ML estimates for materials that may not exist (not simulated directly).

formula; space group; functional; remark; estimated band gap [eV]
rhombohedral PbCa2ZrO6; #148; ML-DFT (r2SCAN); -; 2.95
Sn5InSb2; Pnma; ML-r2SCAN+rVV10; -; 0.00
La3B3H2Br2O6F2; Ccc2; ML-r2SCAN+rVV10; -; 4.41
tetragonal BaLuON; #123; ML-DFT (r2SCAN); -; 0.39
monoclinic Y2PtCu; #11; ML-DFT (r2SCAN); -; 0.00
rhombohedral La2Mn3Al8SbAu2; #166; ML-DFT (r2SCAN); -; 0.00
tetragonal Hf7Ta7O12H10; #115; ML-r2SCAN+rVV10; -; 0.00
orthorhombic TmAsS; #62; ML-r2SCAN+rVV10; 4f levels left out; 0.00
triclinic Si16H12ClFN2; #2; ML-r2SCAN+rVV10; -; 1.96
trigonal SCaAl4; #164; ML-DFT (r2SCAN); -; 0.00
tetragonal Ba9In4; #87; ML-DFT (r2SCAN); -; 0.00
AgScTiS4; P1; ML-r2SCANh; -; 1.08
rhombohedral Hg2TlAs2; #166; ML-DFT (r2SCAN); -; 0.00
tetragonal Tc2CuTeSe4; #82; ML-r2SCAN+rVV10; -; 0.03
YPdSi2; Cmcm; ML-DFT (r2SCAN); -; 0.00
YHfRu2; Fm-3m; ML-DFT (r2SCAN); -; 0.00